## Ca$_2$In$_2$O$_5$ (Pnma, No. 62)
ML-r²SCAN+U and HSE06 results
static dielectric constant: 12

## Cs$_2$TmTlSiSe$_5$ (P4/mmm, No. 123)
ML-r²SCAN and r²SCAN+rVV10 results
static dielectric constant: 13

## RbCuSe (Cmcm, No. 63)
ML-r²SCAN and r²SCAN+rVV10 results
static dielectric constant: 6.2

## Tl$_2$TeBr$_6$ (I4/m, No. 87)
ML-r²SCAN and r²SCAN+rVV10 results
static dielectric constant: 20

## TlSnS (P2$_1$/c, No. 14)
ML-r2SCAN results
static dielectric constant: 30

## Zr$_2$O(AsO$_4$)$_2$ (C2/m, No. 12)
ML-r2SCAN results
static dielectric constant: 11

## CsCuC$_2$ (P4$_2$/mmc, No. 131)
ML-r2SCAN results
static dielectric constant: 7

## Rb2EuP4O12 (I-4)
ML-r²SCAN and HSE06 results
static dielectric constant: 7

## Mg$_2$Al$_3$CrS$_8$ (R$\bar{3}$m, No. 166)
ML-r2SCAN results
static dielectric constant: 10

## Cs$_3$MnCrO$_8$ (R3m, No. 160)
ML-r2SCAN results
static dielectric constant: 7

## AgLiMgSnS4 (P-1)
ML-r2SCAN results
static dielectric constant: 8

## IrAsP (P2$_1$/c, No. 14)
ML-r2SCAN results
static dielectric constant: 22

## RbSb$_2$ (C2/m, No. 12)
ML-r²SCAN and r²SCAN+rVV10 results
static dielectric constant: 12

## Ba$_3$CuTa$_2$O$_9$ (R$\bar{3}$m, No. 166)
ML-r²SCAN and HSE06 results
static dielectric constant: 35

## Be$_2$Ga$_2$SiO$_7$ (P$\bar{1}$, No. 2)
ML-r2SCAN results
static dielectric constant: 8

## Sn2S3 (P21/m)
ML-r2SCAN results
static dielectric constant: 28